# Approximate values from a learned model for materials that may not exist

Compound & Symmetry & System & Method & Remark & Result \\
\hline
Fm-3m Au(111)/R-3m Ba$_{3}$As$_{2}$O$_{8}$(01-12) & - & - & ML-r2SCAN+rVV10 with HSE06 band edges & this method failed a lab check & electron barrier 3.15 eV \\
Sn$_{7}$Nb(BO$_{3}$)$_{6}$ & R-3 & at 300 K & ML-r²SCAN & - & isotopically pure lattice thermal conductivity 1.39 W/(m K) \\